Task: estimate the ML-HSE06+D3 result for SrF3 (space group P42/m).
Answer: predicted band gap 4.17 eV

Q: What does ML-HSE06 give for GeSn7 (space group I-43m)?
A: The predicted band gap is 0.35 eV.

Task: estimate the ML-HSE06 result for Ga12H14OCuN2 (space group P-1).
Answer: predicted band gap 1.43 eV

Task: estimate the ML-GW (G₀W₀@r²SCAN) result for TiSi7As8S8 (space group P1).
Answer: predicted band gap 1.76 eV